compound  symmetry  theory  zero-point energy (ZPE) [meV atom⁻¹]
MgPdSi$_{3}$  I4mm  ML-r2SCAN  41.6
MnPtTiO$_{4}$  Cm  ML-r2SCAN  63.0